Surrogate-model predictions

{"formula": "hexagonal AlB2(0001) grown on α-Th(100)", "xc": "estimated r2SCAN+rVV10", "work of separation [J m⁻²]": 3.8}
{"formula": "C2/m Al2O3(100) on R-3m BaGeF6(01-12)", "xc": "estimated r2SCAN+rVV10", "work of separation [J m⁻²]": 0.58}